A fitted model's guesses:

## Li9YCo3Mo3O18 [Fdd2]
ML-r2SCAN meta-GGA results
hole mass: 13 m_e

## CaMgPdGe2 [I-4m2, No. 119]
ML-r²SCAN, quasi-harmonic to first order results
mean linear thermal expansion at 300 K by r2SCAN: 16 10⁻⁶/K